Estimates for ideal, clean interfaces

We ran ML-estimated r2SCAN+rVV10 on I4/mmm Th2N2Te(101) on F-43m BeTe(111)A and found that its work of separation is 1.05 J/m².